Crystal & Symmetry & Functional & Remark & Result \\
\hline
In₀.₁₈₇₅Ga₀.₈₁₂₅As₀.₅₆₂₅P₀.₄₃₇₅/CdSSe (Se content 6.25%) interface, pseudomorphic on GaAs(110) & - & ML-HSE06 + SOC & - & predicted energy gap of CdS₀.₉₃₇₅Se₀.₀₆₂₅ 1.98 eV \\
amorphous SiO₂-GeO₂-CaO (molar ratio 66:22:12) & - & ML-r2SCAN+rVV10 & a learned potential made the glass & cation coordination number (mean) 4.25 \\
La5P2Te3Sb2 & P-3m1 & ML-r2SCAN+D4 & - & E 69 GPa \\
Th5ZnNi & C2/c & ML-r2SCAN meta-GGA & - & spin polarisation at the Fermi level 1 % \\